# Output of a DFT surrogate (not simulated directly)

NbSrSbO6 (P-31c) by ML-r²SCAN → electronic polarisability 14.9 Å³ per formula unit